Values estimated by a neural network for real and hypothetical materials.

We ran ML-DFT-r2SCAN on AlCuPtNi (Pmmm) and found that its σ_abs/V for a small spherical nanoparticle in water at λ = 700–1350 nm is 3.56 μm²/μm³. We ran ML-DFT-r2SCAN on Sn12Fe2Cd3Ra9O39 (Pm) and found that its electronic polarizability is 72 Å³ per formula unit. When La2SiO5 (lanthanum oxyorthosilicate) (P21/c) is calculated with ML-r2SCAN shifted to the HSE06 gap, the Vd is 49.6. When Ga16Rh7Hf6 (Fm-3m) is calculated with ML-DFT-r2SCAN (remark: probably metallic, and in good metals electrons carry most of the heat), the minimum lattice contribution to the thermal conductivity is 0.810 W/m·K. When YHf4Si9Ni7 (Imm2) is calculated with ML-DFT-r2SCAN, the longitudinal sound velocity vL is 6.05 km/s. We ran ML-r2SCAN+rVV10 on VSe3 (P21/m) and found that its phonon free energy at 1000 K is -403 meV/atom. When MnGaF3 (P-1) is calculated with ML-r2SCAN+U+rVV10 shifted to the HSE06 gap, the direct optical absorption onset E_onset at 10 μm⁻¹ is 3.02 eV. We ran ML-DFT-r2SCAN on Zn5Pd2ScCu2 (C2/c) and found that its imaginary part of the dielectric constant due to interband transitions at 0.5 eV is 113.